| crystal | space group | theory | solar absorptivity of the opaque material [%] |
|---|---|---|---|
| InCo6Ni3P3Pd2 | Pm | ML-r2SCAN | 42 |